Surrogate-model predictions

- TiAl(101) in contact with Al-terminated Ta₂AlC(0001) (211 MAX structure): surrogate r²SCAN+rVV10 (remark: this method has passed no lab check, and failed one on pairs that react) W_sep 3.3 J/m^2
- Pd₃B(001) (Pnma)/Hf₅Te₄(110) (I4/m) stack: surrogate r²SCAN+rVV10 W_sep 2 J/m^2
- Zr₂InN(101̄0) (P6₃/mmc)/ZnO(101̄0) (P6₃mc) stack: surrogate r²SCAN+rVV10 (remark: this method failed a lab check: work of separation) W_sep 1.8 J/m^2
- CuAu₃(111) (Pm3̄m)/NbN(101̄1) (P6̄m2) stack: surrogate r²SCAN+rVV10 W_sep 3.3 J/m^2
- P-421m BaS3(101) on P-62m CaAgP(10-10): surrogate r²SCAN+rVV10 W_sep 1.3 J/m^2
- P4/mcc NbTe4(110) on I4/mmm Ba2PbO4(110): surrogate r²SCAN+rVV10 (remark: this method failed a lab check: work of separation) W_sep 0.4 J/m^2
- SrSnO₃(010) (Pnma)/Te(101̄0) (P3₁21) stack: surrogate r²SCAN+rVV10 W_sep 0.6 J/m^2
- TiAl(101) in contact with ZrSi(111) (FeB structure): surrogate r²SCAN+rVV10 (remark: this method has passed no lab check, and failed one on pairs that react) W_sep 2.8 J/m^2
- ZrTe(101̄1) (P6̄m2)/ScTaO₄(110) (P2/c) stack: surrogate r²SCAN+rVV10 (remark: this method failed a lab check: work of separation) W_sep 1.7 J/m^2
- Ru(101̄1) (P6₃/mmc)/Ba₄As₂O(101) (I4/mmm) stack: surrogate r²SCAN+rVV10 (remark: this method failed a lab check: work of separation) W_sep 1.9 J/m^2
- LaLuO₃(100) (Pnma)/LiF(100) (Fm3̄m) stack: surrogate r²SCAN+rVV10 W_sep 0.6 J/m^2
- Fm-3m ScSe(100) on R-3c NaNO3(11-20): surrogate r²SCAN+rVV10 (remark: this method failed a lab check: work of separation) W_sep 1 J/m^2
- Nb₅Se₄(110) (I4/m)/SrTl(110) (Pm3̄m) stack: surrogate r²SCAN+rVV10 W_sep 1.1 J/m^2
- CoAl(110) in contact with Sc-terminated ScB₂(0001) (aluminium diboride structure): surrogate r²SCAN+rVV10 (remark: this method has passed no lab check, and failed one on pairs that react) W_sep 3.7 J/m^2
- Pr₂O₃(011̄1) (P3̄m1)/CaZnF₄(112) (I4₁/a) stack: surrogate r²SCAN+rVV10 W_sep 1.4 J/m^2
- ThGe(100) (Fm3̄m)/ErMg(100) (Pm3̄m) stack: surrogate r²SCAN+rVV10 W_sep 2.1 J/m^2